Estimates, from a fitted model

For each compound: ML-estimated lattice constant a [Å]; ML-estimated formation enthalpy [eV per atom]; ML-estimated highest phonon frequency [meV]; ML-estimated bulk modulus [GPa]
MgOs4 (P63/mmc) = 4.212, 0.08, 37.7, 280
TiFePbIO6 (P4mm) = 4.580, -1.77, 92.8, 90
Pd12Si7Zr2 (P-6) = 8.97, -0.78, 48.4, 170
Zr2SGa (P63/mmc) = 3.558, -1.23, 44.9, 120
Na0.495Li0.165CoO2 (R-3m) = 4.469, -1.50, 86.9, 100
Br4NRe (I4) = 9.68, -0.26, 110, 12
La3.4Y0.6Ti3O12 (R-3) = 6.112, -3.65, 95.3, 160
Ca2MgSi2NiO8 (P-3) = 8.19, -3.02, 127, 110
SrNb2Ge2 (I4/mmm) = 4.228, -0.50, 34.0, 90
Al3Sc0.7Y0.3 (Pm-3m) = 4.133, -0.48, 41.3, 90
Ba2CoO2Cu1.56Rb0.39S2 (I4/mmm) = 4.143, -1.71, 65.6, 67
BrHoO4Yb2 (P4/mmm) = 3.879, -3.51, 75.4, 90
Al0.0285Au2Pb0.9225 (Fd-3m) = 8.89, -0.03, 23.0, 100
Ca0.87Fe0.13O (Fm-3m) = 7.64, -3.02, 60.8, 120
DyB2Co2C (I4/mmm) = 3.596, -0.49, 128, 190
Ba0.63TiLa0.37O3 (Pm-3m) = 3.892, -3.51, 92.7, 150
DyEuHSi (P4/nmm) = 4.675, -0.74, 85.3, 50
BaDyFeCu0.9Co0.1O5 (P4mm) = 3.855, -2.49, 81.9, 110
Cs3Sb2Br0.6I8.4 (P-3m1) = 8.18, -0.99, 21.2, 12
F7K3Mg2 (I4/mmm) = 4.033, -3.49, 59.4, 58
Cu3Nb6O11 (P-3m1) = 5.780, -2.25, 86.4, 180
Sm1.97Eu0.03O3 (Ia-3) = 11.56, -3.79, 71.0, 140
Ag0.89Ge0.11 (Fm-3m) = 8.06, 0.02, 19.9, 100
Ni2Pd (Fm-3m) = 3.685, -0.03, 33.5, 180